Calculated results with some random noise added

approximate HSE06 predicts that the N_O-Ti_Zr pair in monoclinic ZrO2 has a binding energy of the pair in charge state +2 of 0.64 eV.

approximate HSE06 gives B substituting for Si paired with C at a Si site in β-Si3N4 a reaction energy gain for B_Si(-1) + C_Si(-2) → B_Si–C_Si(-3) of -0.27 eV.

approximate HSE06 gives a H_i interstitial beside cadmium in place of one gallium atom in wurtzite GaN (space group P63mc) a binding energy (positive if they attract) (Fermi level at mid-gap) of 1.19 eV.

approximate HSE06 predicts that the first-neighbour pair formed by N occupying one O site and an interstitial Cu atom in monoclinic HfO2 (space group P21/c) (remark: N_O–Cu_i(+5) may not be converged; the host may rearrange around N_O(+3)) has an association energy for N_O(+3) + Cu_i(+2) → N_O–Cu_i(+5) of -0.84 eV.

approximate HSE06 predicts that a single P atom replacing Si and the C monovacancy on neighbouring sites in 4H-SiC has a fixed-charge binding energy (q = +3) of -1.06 eV.

approximate HSE06 predicts that an extra, interstitial hydrogen atom beside carbon in place of one oxygen atom in β-Ga2O3 (space group C2/m) (remark: C_O–H_i(+5) may not be converged; the host may rearrange around C_O–H_i(+5)) has a binding energy for C_O(+4) + H_i(+1) → C_O–H_i(+5) of -1.06 eV.

approximate HSE06 gives a complex of S at a N site and Si substituting for Al in wurtzite AlN (space group P63mc) a binding energy (positive if they attract) (S_N(0) + Si_Al(+1) + e⁻ → S_N–Si_Al(0)) of 1.68 eV.

approximate HSE06 predicts that substitutional Ta on the Hf site paired with La occupying one Hf site at nearest-neighbour distance in HfZrO4 (space group Pc) (an ordered alloy) has a binding energy, neutral complex from neutral partners of 3.74 eV.

approximate HSE06 gives a C_Si substitution paired with a Na atom at an interstitial site in diamond cubic Si (space group Fd-3m) (remark: the host may rearrange around C_Si–Na_i(-1)) a binding energy for E_F pinned at the conduction band's bottom of -0.19 eV.